# ML estimates for possibly hypothetical materials

We ran ML-r²SCAN+rVV10 on the (011) surface of CsAg2SbTeSe3 (P2/c) and found that its ionization potential is 4.6 eV.

We ran ML-r²SCAN on the (10-10) surface of La3Ga5GeO14 (P321) and found that its ionization potential is 6.4 eV.

We ran ML-r²SCAN+U on the (011) surface of NiAl2GeO6 (P21/c) and found that its ionization potential is 6.7 eV.

We ran ML-PBEsol on the (120) surface of NaCaFeF6 (P212121) and found that its ionization potential is 6.8 eV.

We ran ML-r²SCAN+rVV10 on the (0001) surface of Bi2Sn2Te2S3 (P-3m1) and found that its ionization potential is 5.2 eV.

We ran ML-r²SCAN+rVV10 on the (010) surface of InCuZrSe3 (Cmcm) and found that its ionization potential is 4.4 eV.

When the (100) surface of C22H30MgN4O12 (P-1) is calculated with ML-r²SCAN, the ionization potential is 5.7 eV.

We ran ML-r²SCAN on the (010) surface of LiGdI4 (P2/c) and found that its ionization potential is 6.8 eV.